ML estimates for possibly hypothetical materials (not simulated directly).

crystal; symmetry; case; theory; remark; result
NdAsSe; P2_1/m; -; ML-DFT (r2SCAN); -; bulk modulus B0 73 GPa
PtPdCr3N; P2_13; -; ML-DFT (r2SCAN); -; bulk modulus B0 182 GPa
MgHg2BaTe4; I-42m; -; ML-hybrid DFT (HSE06); -; estimated energy band gap 1.00 eV
Mo (111)/1L-PtTe2 junction; -; -; ML-r²SCAN+rVV10; -; unrelaxed W_sep 2.62 J/m²
Na3CoN6O12(10-11) slab; R-3; -; an ML model of the study of adsorption in HSE06 (starting from r²SCAN's structures); -; N adsorption energy (HSE06) 3.08 eV
Mg3Sb2; P31m; (2-1-13) surface, from the bulk band edges; ML-hybrid DFT (HSE06); -; ionization energy 4.37 eV
Y (0001) coating on OsO2 (110); -; -; ML-r²SCAN+rVV10; this method failed a lab check; work of separation (WoS) 5.35 J/m²
Sc4Y2Si6O21; P2_1/c; -; ML-PBE0; without LO-TO splitting; highest Γ-point phonon frequency 1133 cm-1